Estimates, from a fitted model

Columns: ML-estimated formation enthalpy per atom [eV/at.]; ML-estimated Debye temperature [K]
Nb<sub>3.12</sub>Ge<sub>0.88</sub> (Pm-3n, No. 223): -0.27 306
SnCe: -0.82 210
GaSBr<sub>7</sub>: -0.50 123
SrCe<sub>0.97</sub>Y<sub>0.03</sub>O<sub>2.975</sub>: -3.53 405
Ga<sub>4</sub>Ir<sub>3</sub>Er<sub>3</sub>O<sub>15</sub>: -2.29 391
Mn3In2(SiO4)3: -2.56 546
Cs<sub>4</sub>P<sub>2</sub>S<sub>5</sub>: -1.11 139
HgLa<sub>6</sub>Se<sub>10</sub>: -2.05 226
YbSc3O6: -3.92 560
MgBa<sub>2</sub>Sb<sub>2</sub> (I4/mmm, No. 139): -1.06 185
Tc<sub>2</sub>Cs<sub>6</sub>Si<sub>3</sub>Cl<sub>26</sub>: -1.67 145
Ba<sub>0.98</sub>Sr<sub>0.02</sub>I<sub>2</sub>: -2.09 139
Eu<sub>5</sub>Si<sub>3</sub>: -0.67 216
ScBr3: -1.99 165
Y<sub>2</sub>O<sub>2</sub>Ti<sub>2</sub>: -2.14 421
Y2Mn2O5: -3.07 446
Al<sub>0.74</sub>In<sub>0.26</sub>N: -1.20 687
PtHg<sub>2</sub>Br<sub>4</sub> (P2/c, No. 13): -0.54 103
YGeAsO<sub>6</sub> (P312, No. 149): -2.43 568
GdO: -3.13 366
CsMo3H3Cl4 (P31c): -0.80 196
AlF<sub>0.8</sub>Cl<sub>2.2</sub>H<sub>12</sub>O<sub>6</sub> (R-3c, No. 167): -1.35 345
Rh<sub>3</sub>Sb<sub>5</sub>: -0.44 299
Nb2Cr8C5: -0.27 653